Predictions of a model fitted to DFT for known or invented materials.

[ML-DFT-r2SCAN] Y4BSe2S [I-4m2]: real part of the dielectric function at 633 nm = 2.3
[ML-DFT-r2SCAN] NiPd14 intermetallic [P42/mnm]: real part of the dielectric function at 633 nm = -17.2
[ML-DFT-r2SCAN] Y5Rh6Al intermetallic [Immm]: real part of the dielectric function at 633 nm = -3.8
[ML-r2SCAN+rVV10] Y3Bi2Sb [Immm]: real part of the dielectric function at 633 nm = 9.4
[ML-DFT-r2SCAN] ZrVMo2 [Imm2]: real part of the dielectric function at 633 nm = -2.9
[ML-DFT-r2SCAN] Ta3WNb2 intermetallic [P4/mmm]: real part of the dielectric function at 633 nm = -1.7
[ML-DFT-r2SCAN] La2In2Ge3 (lanthanum indium germanide) [C2/m]: real part of the dielectric function at 633 nm = 3.7
[ML-DFT-r2SCAN] Sr6Ca9NbAl2Ir3 [Cmmm]: real part of the dielectric function at 633 nm = -5.8
[ML-DFT-r2SCAN] ordered Ba0.5Ca0.5Sc5 [Pmmm]: real part of the dielectric function at 633 nm = -3.9
[ML-DFT-r2SCAN] Fe3Ga5 intermetallic [Cmcm]: real part of the dielectric function at 633 nm = 5.0
[ML-DFT-r2SCAN] Ac2Au3Zn [Fmmm]: real part of the dielectric function at 633 nm = -10.1
[ML-DFT-r2SCAN] SrCr4Ge2 (strontium chromium germanide) [I4/mcm]: real part of the dielectric function at 633 nm = 9.1
[ML-DFT-r2SCAN] RhSr2Ga2 [P4/mbm]: real part of the dielectric function at 633 nm = -3.4
[ML-DFT-r2SCAN] Y3Ru2Zn3 intermetallic [Cmcm]: real part of the dielectric function at 633 nm = -3.2
[ML-DFT-r2SCAN] Zr2NbVNi6Pd6 [P4/mmm]: real part of the dielectric function at 633 nm = 7.0
[ML-DFT-r2SCAN] ordered ZnSb0.75As0.25 [Pm]: real part of the dielectric function at 633 nm = 13.2
[ML-DFT-r2SCAN] Mg4In2Cu3Ni6 intermetallic [C2/c]: real part of the dielectric function at 633 nm = -6.4
[ML-DFT-r2SCAN] FeAgAl2 intermetallic [P63/mcm]: real part of the dielectric function at 633 nm = 1.9
[ML-r2SCAN+U] quadruple perovskite LaCu3Mn4O12: real part of the dielectric function at 633 nm = 7.2
[ML-DFT-r2SCAN] Zr4La intermetallic [P63/mmc]: real part of the dielectric function at 633 nm = -5.1
[ML-DFT-r2SCAN] Cr2Ni3Pd20Pt15 intermetallic [R3m]: real part of the dielectric function at 633 nm = -17.2
[ML-DFT-r2SCAN] Y5Ag2Te (yttrium silver telluride) [I4/mcm]: real part of the dielectric function at 633 nm = -4.8
[ML-DFT-r2SCAN] Hf4MgTi2Mn2Zn6Pt3 [R-3m]: real part of the dielectric function at 633 nm = 1.6
[ML-DFT-r2SCAN] W6CeN3 (tungsten cerium nitride) [R3]: real part of the dielectric function at 633 nm = 4.5